RbNa₂UBr₆ (R3, no. 146) by ML-r2SCAN+U shifted to the HSE06 gap -> birefringence Δn at long wavelengths 0.004
RbW₂O₄F₅ (C2/m, no. 12) by ML-HSE06+D3 -> bandgap calculated with spin–orbit coupling (SOC) 4.8 eV
P-421m BaS3(001) on R-3c Ga2O3(0001) by ML-r2SCAN+rVV10 -> interface dipole -0.1 eV
Ba14Y3Cu6IrO52 (C2/m) by ML-r2SCAN shifted to the HSE06 gap -> direct absorption edge (α = 1 μm⁻¹) 2.0 eV
Ag₂EuTiO₄ (P3₁21, no. 152) by ML-r²SCAN -> average phonon frequency 268 cm-1
SrCaP2H2O8 (P1) by ML-r²SCAN -> predicted minimum direct band gap with spin-orbit coupling 6.2 eV
Zr5GeSc4 (P4/mmm) by ML-r²SCAN -> DOS at the Fermi level 1.0 per eV per atom
P63/mmc Mg(0001) on Pm-3m YAg(110) by ML-r2SCAN+rVV10 -> work function difference (film minus the substrate) 0.4 eV